{"formula": "ordered Mg0.625Zn0.375O", "sg": "P4/mmm", "xc": "ML-r²SCAN, quasi-harmonic to first order", "mean linear thermal expansion at 300 K by r2SCAN [10⁻⁶/K]": 11.4}
{"formula": "C18H16N4Pt", "sg": "C2/c", "xc": "ML-r²SCAN+rVV10, quasi-harmonic to first order", "mean linear thermal expansion at 300 K by r2SCAN [10⁻⁶/K]": 19.5}
{"formula": "PdC", "sg": "Imm2", "xc": "ML-r²SCAN, quasi-harmonic to first order", "mean linear thermal expansion at 300 K by r2SCAN [10⁻⁶/K]": 7.3}
{"formula": "Au5Zn8", "sg": "I-43m", "xc": "ML-r²SCAN, quasi-harmonic to first order", "mean linear thermal expansion at 300 K by r2SCAN [10⁻⁶/K]": 18.2}
{"formula": "ordered Ga0.875Al0.125P", "sg": "F-43m", "xc": "ML-r²SCAN+rVV10", "mean linear thermal expansion at 300 K [ppm/K]": 4.8}
{"formula": "Cu2ZnGeSe4", "sg": "P2_1/c", "xc": "ML-r²SCAN+rVV10", "mean linear thermal expansion at 300 K [ppm/K]": 10.0}
{"formula": "Th3P4-type La3Se4", "xc": "ML-r²SCAN+rVV10", "mean linear thermal expansion at 300 K [ppm/K]": 16.0}
{"formula": "Er(OH)Se", "sg": "C2/m", "xc": "ML-r²SCAN, quasi-harmonic to first order", "mean linear thermal expansion at 300 K by r2SCAN [10⁻⁶/K]": 12.0}